Machine-learning estimates, not calculations

With ML-predicted r2SCAN+rVV10, we obtain for trigonal PtTe$_{2}$(0001) on a hexagonal Co(10$\bar{1}$0) substrate a work of separation of 1.72 J/m².
With ML-predicted r2SCAN+rVV10, we obtain for tetragonal YSi$_{2}$(103) on a hexagonal BaAg$_{5}$(10$\bar{1}$0) substrate a work of separation of 1.53 J/m².
With ML-predicted r2SCAN+rVV10, we obtain for monoclinic Ni$_{3}$Sn$_{4}$(001) on a tetragonal ThOS(001) substrate (remark: this method failed a lab check: work of separation) a work of separation of 0.89 J/m².
Calculations on trigonal BaMg$_{2}$As$_{2}$(0001) on a tetragonal LaCuOS(101) substrate with ML-predicted r2SCAN+rVV10 yield a work of separation of 1.26 J/m².
Calculations on cubic Ir$_{2}$P(100) on a tetragonal In(001) substrate with ML-predicted r2SCAN+rVV10 yield a work of separation of 3.49 J/m².
Calculations on hexagonal WN(0001) on an orthorhombic TiSi(001) substrate with ML-predicted r2SCAN+rVV10 yield a work of separation of 5.43 J/m².
With ML-predicted r2SCAN+rVV10, we obtain for P-31m Ta2N(0001) on P-31m PbSb2O6(11-20) (remark: this method failed a lab check: work of separation) a work of separation of 4.9 J/m².
Calculations on NiSi(111) with an Ir(111) overlayer with ML-predicted r2SCAN+rVV10 (remark: this method has passed no lab check, and failed one on pairs that react) yield a work of separation of 4.37 J/m².
With ML-predicted r2SCAN+rVV10, we obtain for P63/mmc Pm(0001) on Fddd TiSi2(010) a work of separation of 2.74 J/m².
With ML-predicted r2SCAN+rVV10, we obtain for R-3m Ba2PCl(01-12) on R-3m RbSmS2(10-14) a work of separation of 0.61 J/m².
Calculations on R-3m Bi(0001) on Pm-3m YPt3(111) with ML-predicted r2SCAN+rVV10 yield a work of separation of 1.73 J/m².
Calculations on tetragonal Ni$_{2}$B(110) on a hexagonal CaAgAs(10$\bar{1}$0) substrate with ML-predicted r2SCAN+rVV10 (remark: this method failed a lab check: work of separation) yield a work of separation of 2.92 J/m².
Calculations on rhombohedral SrCN$_{2}$(01$\bar{1}$2) on an orthorhombic SrGd$_{2}$O$_{4}$(001) substrate with ML-predicted r2SCAN+rVV10 yield a work of separation of 0.92 J/m².
Calculations on Ag(111) on Nb2O5(100) (B-type pentoxide structure) with ML-predicted r2SCAN+rVV10 (remark: this method failed a lab check: a work of adhesion's change between two substrates) yield a work of separation of 0.75 J/m².
With ML-predicted r2SCAN+rVV10, we obtain for P6/mmm ThNi2(10-11) on Im-3m Na(100) a work of separation of 0.85 J/m².
With ML-predicted r2SCAN+rVV10, we obtain for rhombohedral B(11$\bar{2}$0) on a trigonal MgI$_{2}$(0001) substrate a work of separation of 0.19 J/m².